Estimated by a model fitted to DFT

| crystal | symmetry | case | theory | result |
|---|---|---|---|---|
| monoclinic hafnia | - | F–C complex (Fᵢ–Cᵢ) | estimated hybrid DFT (HSE06) | binding energy E_b for Cᵢ (q = +4) + Fᵢ (q = -1) -> (Cᵢ-Fᵢ) (q = +3) (energy released on pairing) 1.56 eV |
| ordered Hf₀.₅Zr₀.₅O₂ | Pc | Zn–W complex (Zn_Hf–W_Hf), alloy with ordered site occupancy | ML-estimated hybrid DFT (HSE06) | binding energy E_b for W_Hf (q = -1) + Zn_Hf (q = -2) -> (W_Hf-Zn_Hf) (q = -3) (energy released on pairing) -0.1 eV |
| α-quartz silica | - | O–Mg complex (Oᵢ–Mg_Si) | ML-predicted hybrid DFT (HSE06) | binding energy E_b for Mg_Si (q = 0) + Oᵢ (q = 0) -> (Mg_Si-Oᵢ) (q = 0) (energy released on pairing) 2.5 eV |
| theta-Al2O3 | C2/m | vacancy of O next to interstitial K | ML-estimated hybrid DFT (HSE06) | binding energy E_b for Va_O (q = +2) + Kᵢ (q = +1) -> (Va_O-Kᵢ) (q = +3) (energy released on pairing) -0.62 eV |
| diamond cubic silicon | Fd3̄m | Co–N complex (Coᵢ–N_Si) | ML-predicted hybrid DFT (HSE06) | binding energy E_b for N_Si (q = -1) + Coᵢ (q = +1) -> (N_Si-Coᵢ) (q = 0) (energy released on pairing) 1.57 eV |
| anatase (titanium dioxide) | - | Zn–Nb complex (Zn_Ti–Nb_Ti) | ML-hybrid DFT (HSE06) | binding energy E_b for Fermi energy at mid-gap (energy released on pairing) 0.28 eV |
| wurtzite GaN | P63mc | Y on Ga's site next to interstitial Li | surrogate hybrid DFT (HSE06) | binding energy E_b for Fermi energy at the conduction band edge (energy released on pairing) 0.11 eV |
| wurtzite aluminum nitride | - | W–Ca complex (W_Al–Ca_Al) | ML-hybrid DFT (HSE06) | binding energy E_b for Ca_Al (q = -1) + W_Al (q = +1) -> (Ca_Al-W_Al) (q = 0) (energy released on pairing) 0.68 eV |
| m-zirconium dioxide | - | Na–Mn complex (Na_Zr–Mn_Zr) | estimated hybrid DFT (HSE06) | binding energy E_b for Mn_Zr (q = 0) + Na_Zr (q = -3) -> (Mn_Zr-Na_Zr) (q = -3) (energy released on pairing) 0.37 eV |
| 4H-silicon carbide | - | Mn–Mg complex (Mnᵢ–Mg_Si) | surrogate hybrid DFT (HSE06) | binding energy E_b for Mg_Si (q = -2) + Mnᵢ (q = +1) -> (Mg_Si-Mnᵢ) (q = -1) (energy released on pairing) 1.91 eV |